Surrogate-model predictions for materials that may not exist (not first-principles results)

ML-r2SCAN+rVV10 run on monolayer PdS2 on a Ni(111) electrode finished: unrelaxed work of separation = 2.0 J/m²
ML-r2SCAN+rVV10 run on Mn3Gd2Sb4S12 (P-1, triclinic), (10-2) face, from the bulk band edges finished: ionization energy = 5.2 eV
an ML model of the study of adsorption in HSE06 (starting from r2SCAN's structures) run on GaNbFe2 (Fm-3m, cubic), (331) face finished: adsorption energy of Cl by HSE06 = -2.1 eV
ML-r2SCAN run on AlZr5Sc2 (Amm2, orthorhombic) finished: plasma frequency = 2.2 eV
ML-r2SCAN run on Sr6PrTi4Pd2O18 (C2/m) finished: bulk modulus = 163 GPa
ML-r2SCAN+rVV10 with HSE06 band edges run on cubic Li2S(111)/rhombohedral SnSb2Te4(0001) stack finished: valence offset (film less substrate) = -0.7 eV
ML-r2SCAN+rVV10 with HSE06 band edges run on rutile-structured TiO2(101)–Co(0001) interface finished: electron barrier = 0.5 eV
an ML model of a learned potential run on melt-quenched amorphous MgGeSbTe (atomic ratio Mg:Ge:Sb:Te = 23:18:30:29) finished: density = 5.1 g/cm³
ML-r2SCAN run on Ag3SBr (Cmcm, orthorhombic) finished: energy of formation = -0.2 eV/atom
ML-DD-RSH-CAM run on Mo2NiSrO8 (Pbcn, orthorhombic), Mo_Ni (remark: further charges may be stable) finished: transition level above valence band (+1/0) = 4.9 eV
ML-r2SCAN with HSE06 band edges run on NiAgSbS3 (P212121, orthorhombic), N_Sb (remark: further charges may be stable) finished: transition level above valence band (0/-1) = 1.0 eV
ML-r2SCAN+rVV10 run on In3AsS6 (P-1), (001) surface finished: ionization energy = 6.2 eV
ML-PBEsol run on PuNp4Se3 (Pmmm) finished: bulk modulus = 98 GPa
ML-r2SCAN+rVV10 run on TiSi(001)–Cr(110) interface (remark: this method failed a lab check) finished: work of separation = 3.6 J/m²
ML-r2SCAN+U run on HfMnO4 (P21/c, monoclinic), (11-1) face finished: ionization energy = 7.2 eV
ML-r2SCAN+rVV10 run on AlZnMgLiS4 (Pc, monoclinic) (remark: without LO-TO splitting) finished: top optical phonon = 450 cm-1
ML-HSE06 run on VBeKSe4 (Pnma, orthorhombic) finished: predicted band gap = 1.6 eV
ML-r2SCAN+U run on Ag2Zn3FrF13 (Pc, monoclinic) finished: predicted band gap = 0.9 eV
ML-r2SCAN run on TiCu on AlGaN2(000-1) finished: interface energy = -0.6 J/m²
ML-HSE06 run on SnZnAs2 (I-42d, tetragonal), v_As (remark: further charges may be stable) finished: transition level above valence band (+1/0) = 0.4 eV
ML-r2SCAN run on Rb2Hg7 (P-3m1) finished: bulk modulus = 16 GPa
ML-r2SCAN+rVV10 run on melt-quenched amorphous LaGeSbTe (atomic ratio La:Ge:Sb:Te = 16:23:24:37) (remark: a learned potential made the glass) finished: formation energy = -0.4 eV/atom
an ML model of a dielectric-dependent hybrid + SOC run on interface of PbZr0.5Ti0.5O3 with BaSn0.25Ge0.75O3 on BaHf0.75Ti0.25O3(001) (remark: this method failed a lab check) finished: electron barrier from the first layer into the second = -2.4 eV
ML-r2SCAN+rVV10 run on InAgTeSe (Pna21, orthorhombic), (110) face finished: surface energy = 0.4 J/m2
ML-r2SCAN run on amorphous Mg32Si25La25Al18 oxide (remark: a learned potential made the glass) finished: formation energy = -3.2 eV/atom
ML-HSE06 + SOC run on InAs/In0.375Ga0.625As on MgSe(110) (remark: this method failed a lab check) finished: electron barrier from the first layer into the second = 0.1 eV
ML-r2SCAN run on CaK2Br6 (Fm-3m, cubic) finished: electronic permittivity by r2SCAN = 3.5
ML-r2SCAN+rVV10 run on SnHgEuS4 (I4/mmm, tetragonal) finished: energy of formation = -0.9 eV/atom
ML-PBEsol run on AlZn2Ba2 (C2/m, monoclinic) finished: bulk modulus = 26 GPa
ML-r2SCAN+rVV10 run on melt-quenched amorphous Y37.6Mg6.1O43.9N12.4 (remark: a learned potential made the glass) finished: Young's modulus = 108 GPa
ML-r2SCAN run on SrZnSbF (P4/nmm) (remark: without LO-TO splitting) finished: top optical phonon = 267 cm-1
ML-r2SCAN+rVV10 run on Fe3Na4 (C2/m), (40-1) surface finished: work function = 2.7 eV